Compound & Symmetry & Functional & Estimated band gap [eV] \\
\hline
C10H17O2VS & C2 & ML-HSE & 3.63 \\